Formula; Symmetry; System; Functional; Defect formation enthalpy ΔH_f [eV]
Ga16 S32 Ti1 Zn15; #81; neutral S vacancy (V_S), S-rich; ML-DFT (r2SCAN); 3.39
NaLiAl2Te4; Pc; neutral Te vacancy, Te-rich; ML-DFT (r2SCAN); 2.83
Cr2GeO5; I41/amd; neutral O vacancy, O-rich; ML-r2SCAN+U; 4.24
Ni15ScAl4; P4/mmm; neutral Sc vacancy, Sc-rich; ML-DFT (r2SCAN); 3.67
Al2 S1 Zn3; #65; neutral Zn vacancy (V_Zn), Zn-rich; ML-DFT (r2SCAN); -0.14
As2 Fe2 Mo1 Tc1; #156; neutral Fe vacancy (V_Fe), Fe-rich; ML-DFT (r2SCAN); 0.08
Sc1 Se1 Te3 Y1; #2; neutral Se vacancy (V_Se), Se-rich; ML-DFT (r2SCAN); 3.05
Cu (copper); #194; neutral vacancy (V_Cu), Cu-rich; ML-DFT (r2SCAN); 1.09